Learned estimates of DFT results (not simulated directly)

With ML-r2SCAN+rVV10, we obtain for triclinic C₁₂H₃₀O₂₄Bi₂ (P-1, triclinic) a modulus of elasticity in shear of 11 GPa.

With ML-r2SCAN+rVV10, we obtain for Fm-3m Al(100) on top of P-62m Pd₂Si(11-21) (remark: this method failed a lab check) a work of separation per unit area of 2.8 J/m2.